# ML estimates for materials that may not exist

crystal & space group & theory & shear modulus [GPa] \\
\hline
BGeS3 & P21/c, No. 14 & ML-r2SCAN+D4 & 9.7 \\
Pd2ScSn2 & Pmmn, No. 59 & ML-r2SCAN+rVV10 & 37.5 \\